{"formula": "cadmium phosphide CdP4", "sg": "C2/c", "xc": "ML-r2SCAN + spin-orbit coupling", "valence-band spin-splitting coefficient α [eV Å]": 0.0000}
{"formula": "In2 P2 S6", "sg": "Pc", "xc": "ML-r2SCAN + spin-orbit coupling", "valence-band spin-splitting coefficient α [eV Å]": 0.0738}
{"formula": "Ge2 Na12 O20 P2 Pb1 Sc2", "sg": "Imm2", "xc": "ML-r2SCAN + spin-orbit coupling", "valence-band spin-splitting coefficient α [eV Å]": 0.0787}
{"formula": "F6 H3 O4 S1 V1", "sg": "P-1", "xc": "ML-r2SCAN + spin-orbit coupling", "valence-band spin-splitting coefficient α [eV Å]": 0.0000}
{"formula": "cesium silver chromium oxide Cs3AgCr2O8", "sg": "P-3m1", "xc": "ML-r2SCAN + spin-orbit coupling", "valence-band spin-splitting coefficient α [eV Å]": 0.0000}
{"formula": "BiZrSbO6", "sg": "P-31c", "xc": "ML-r2SCAN + spin-orbit coupling", "valence-band spin-splitting coefficient α [eV Å]": 0.0000}
{"formula": "F6 N2 O2 S1 Te6", "sg": "P21/c", "xc": "ML-r2SCAN + spin-orbit coupling", "valence-band spin-splitting coefficient α [eV Å]": 0.0000}
{"formula": "C3H6O2", "sg": "Pnma", "xc": "ML-r2SCAN + spin-orbit coupling", "valence-band spin-splitting coefficient α [eV Å]": 0.0000}
{"formula": "C4H12Ti2O13Si6", "sg": "C2/c", "xc": "ML-r2SCAN + spin-orbit coupling", "valence-band spin-splitting coefficient α [eV Å]": 0.0000}
{"formula": "cesium potassium thorium selenide Cs2K2ThSe4", "sg": "C2/m", "xc": "ML-r2SCAN + spin-orbit coupling", "valence-band spin-splitting coefficient α [eV Å]": 0.0000}
{"formula": "C16H12IFO2S", "sg": "P-1", "xc": "ML-r2SCAN + spin-orbit coupling", "valence-band spin-splitting coefficient α [eV Å]": 0.0000}
{"formula": "calcium strontium zinc oxide CaSr2ZnO4", "sg": "Cmcm", "xc": "ML-r2SCAN + spin-orbit coupling", "valence-band spin-splitting coefficient α [eV Å]": 0.0000}
{"formula": "mercury strontium calcium bromide HgSrCaBr6", "sg": "P-31c", "xc": "ML-r2SCAN + spin-orbit coupling", "valence-band spin-splitting coefficient α [eV Å]": 0.0000}
{"formula": "At1 K2 O6 Rb3", "sg": "C2/m", "xc": "ML-r2SCAN + spin-orbit coupling", "valence-band spin-splitting coefficient α [eV Å]": 0.0000}
{"formula": "Ag2Ga2Se3O", "sg": "C2", "xc": "ML-r2SCAN + spin-orbit coupling", "valence-band spin-splitting coefficient α [eV Å]": 0.3687}
{"formula": "rubidium gold fluoride Rb3AuF6", "sg": "P21/c", "xc": "ML-r2SCAN + spin-orbit coupling", "valence-band spin-splitting coefficient α [eV Å]": 0.0000}
{"formula": "calcium hafnium titanium oxide Ca8HfTi15O40", "sg": "Cm", "xc": "ML-r2SCAN + spin-orbit coupling", "valence-band spin-splitting coefficient α [eV Å]": 0.0404}
{"formula": "FrGd2F7", "sg": "Cmmm", "xc": "ML-r2SCAN + spin-orbit coupling", "valence-band spin-splitting coefficient α [eV Å]": 0.0000}
{"formula": "rubidium potassium fluoride Rb2KF3", "sg": "C2/m", "xc": "ML-r2SCAN + spin-orbit coupling", "valence-band spin-splitting coefficient α [eV Å]": 0.0000}
{"formula": "B8 Eu1 In4 Lu3 O24", "sg": "R-3", "xc": "ML-r2SCAN + spin-orbit coupling", "valence-band spin-splitting coefficient α [eV Å]": 0.0000}
{"formula": "As2 Lu3 O12 P1", "sg": "P21", "xc": "ML-r2SCAN + spin-orbit coupling", "valence-band spin-splitting coefficient α [eV Å]": 0.0837}
{"formula": "silver aluminum sulfide AgAl3S5", "sg": "P1", "xc": "ML-r2SCAN + spin-orbit coupling", "valence-band spin-splitting coefficient α [eV Å]": 0.1284}
{"formula": "rubidium thallium chloride Rb2TlCl3", "sg": "C2/m", "xc": "ML-r2SCAN + spin-orbit coupling", "valence-band spin-splitting coefficient α [eV Å]": 0.0000}
{"formula": "Ge1 Se3 Tl3", "sg": "P21/c", "xc": "ML-r2SCAN + spin-orbit coupling", "valence-band spin-splitting coefficient α [eV Å]": 0.0000}